{"compound": "Y(10-10)/1L PtTe2 junction", "method": "ML-r2SCAN+rVV10", "unrelaxed work of separation [J/m²]": 2.87}
{"compound": "K6Na6Li3Zn3Ag4Br25", "space_group": "P-1, No. 2", "method": "ML-hybrid DFT (HSE06)", "predicted band gap [eV]": 3.86}
{"compound": "Pna21 LiB3O5(100) on I-43d Bi4Si3O12(110)", "method": "ML-r2SCAN+rVV10", "remark": "this method failed a lab check", "work of separation [J/m²]": 0.94}
{"compound": "AlInP2(112) [zincblende (110)]/CeO2(110) heterostructure", "method": "ML-r2SCAN+rVV10 with HSE06 band edges", "valence offset (film less substrate) [eV]": 2.44}